Output of a DFT surrogate for possibly hypothetical materials

Calculations on Na7Sc7N8Cl19 (space group C2/m) with ML-r²SCAN+D4 yield a bulk modulus B0 of 23.5 GPa.
Calculations on La₃P₄Ge₂ (space group C2/m, monoclinic) with ML-DFT-r2SCAN yield a bulk modulus B0 of 70 GPa.